Estimated by a model fitted to DFT

Within ML-estimated r²SCAN+rVV10, ScRh3(111) (Pm-3m) covered by TiGe2(001) (Fddd) is found to have a work per unit area to separate the interface into two free surfaces of 4.28 J/m2.
Ca(111)/LiYF4(112) (scheelite type) was studied in ML-estimated r²SCAN+rVV10 (remark: this method failed a lab check: a work of adhesion's change between two substrates), where its reversible work per unit area to separate the interface into two free surfaces equals 0.6 J/m2.
Within ML-estimated r²SCAN+rVV10, Si(110) (Fd-3m) covered by Sc2Se3(001) (Fddd) is found to have a work per unit area to separate the interface into two free surfaces of 1.39 J/m2.
In(101) (I4/mmm) covered by InBi(001) (P4/nmm) was studied in ML-estimated r²SCAN+rVV10, where its work per unit area to separate the interface into two free surfaces equals 0.59 J/m2.
Au(001) on Hf-ended SrHfO3(010) (orthorhombic perovskite structure) was studied in ML-estimated r²SCAN+rVV10 (remark: this method failed a lab check: a work of adhesion's change between two substrates), where its reversible work per unit area to separate the interface into two free surfaces equals 1.06 J/m2.
CsS(010) (Immm) covered by Ti3AlC2(0001) (P6_3/mmc) was studied in ML-estimated r²SCAN+rVV10 (remark: this method failed a lab check: work of separation), where its work per unit area to separate the interface into two free surfaces equals 1.71 J/m2.
Within ML-estimated r²SCAN+rVV10, P63/mmc Ti2GaC(0001) on Imma BaAg2(121) is found to have a work per unit area to separate the interface into two free surfaces of 2.2 J/m2.
Within ML-estimated r²SCAN+rVV10, AuSn4(001) (Ccce) covered by MgPd(110) (Pm-3m) is found to have a work per unit area to separate the interface into two free surfaces of 1.7 J/m2.
Within ML-estimated r²SCAN+rVV10, Cu3NbS4(110) (P-43m) covered by Nb(110) (Im-3m) (remark: this method failed a lab check: work of separation) is found to have a work per unit area to separate the interface into two free surfaces of 2.51 J/m2.
SnSb2Te4(0001) (R-3m) covered by MoP2(021) (Cmc2_1) was studied in ML-estimated r²SCAN+rVV10 (remark: this method failed a lab check: work of separation), where its work per unit area to separate the interface into two free surfaces equals 0.65 J/m2.
Zr5Si3(10-10) (P6_3/mcm) covered by TmIn3(110) (Pm-3m) was studied in ML-estimated r²SCAN+rVV10, where its work per unit area to separate the interface into two free surfaces equals 2.83 J/m2.
Ca2PI(0001) (R-3m) covered by Ho(10-10) (P6_3/mmc) was studied in ML-estimated r²SCAN+rVV10 (remark: this method failed a lab check: work of separation), where its work per unit area to separate the interface into two free surfaces equals 0.5 J/m2.
Within ML-estimated r²SCAN+rVV10, LuVO4(110) (I4_1/amd) covered by Ta(110) (Im-3m) (remark: this method failed a lab check: work of separation) is found to have a work per unit area to separate the interface into two free surfaces of 2.12 J/m2.
Within ML-estimated r²SCAN+rVV10, R-3 MgPdF6(01-12) on R-3c LaAlO3(0001) is found to have a work per unit area to separate the interface into two free surfaces of 0.99 J/m2.
Within ML-estimated r²SCAN+rVV10, WSe2(0001) (P6_3/mmc) covered by Be(0001) (P6_3/mmc) (remark: this method failed a lab check: work of separation) is found to have a work per unit area to separate the interface into two free surfaces of 0.37 J/m2.
Within ML-estimated r²SCAN+rVV10, Al(100) (Fm-3m) covered by TiSb2(101) (I4/mcm) is found to have a work per unit area to separate the interface into two free surfaces of 1.69 J/m2.
P63/mcm Y5Ge3(0001) on R-3m KLaTe2(01-12) was studied in ML-estimated r²SCAN+rVV10 (remark: this method failed a lab check: work of separation), where its work per unit area to separate the interface into two free surfaces equals 1.09 J/m2.
Within ML-estimated r²SCAN+rVV10, ErMg(100) (Pm-3m) covered by Ru(10-11) (P6_3/mmc) is found to have a work per unit area to separate the interface into two free surfaces of 3.93 J/m2.
HfO2(001) (P4_2/nmc) covered by Sr4As2O(001) (I4/mmm) was studied in ML-estimated r²SCAN+rVV10, where its work per unit area to separate the interface into two free surfaces equals 1.2 J/m2.
Pnma TiSi(001) on P-3m1 CaMg2As2(0001) was studied in ML-estimated r²SCAN+rVV10 (remark: this method failed a lab check: work of separation), where its work per unit area to separate the interface into two free surfaces equals 1.26 J/m2.
Within ML-estimated r²SCAN+rVV10, Rh2P(100) (Fm-3m) covered by Ir(111) (Fm-3m) is found to have a work per unit area to separate the interface into two free surfaces of 4.92 J/m2.
Cmcm CrB(021) on R-3m Ba2NF(10-14) was studied in ML-estimated r²SCAN+rVV10 (remark: this method failed a lab check: work of separation), where its work per unit area to separate the interface into two free surfaces equals 2.1 J/m2.
Within ML-estimated r²SCAN+rVV10, P4/nmm BaHCl(001) on Fm-3m BaTe(100) is found to have a work per unit area to separate the interface into two free surfaces of 0.26 J/m2.
Within ML-estimated r²SCAN+rVV10, Pm-3m HfIr3(100) on Pm-3m KTaO3(100) (remark: this method failed a lab check: work of separation) is found to have a work per unit area to separate the interface into two free surfaces of 1.13 J/m2.